# Machine-learning estimates for known or invented materials

We ran ML-r2SCAN on TbNbO4 (C2/c) (at 300 K) and found that its percentage contribution of four-phonon processes to the scattering of heat-carrying phonons is 6.6.

When Sc3Pd5In (P6_3/mcm) is calculated with ML-r2SCAN, the width of the energy range where the principal components of Re ε differ in sign is 0.000 eV.

We ran ML-r2SCAN on Ga3RuIr4 (Pmmm) and found that its net magnetization is 0.000 μB per atom.

We ran ML-r2SCAN on Y4Nb2Zn3C3 (C2/c) and found that its A^U is 0.32.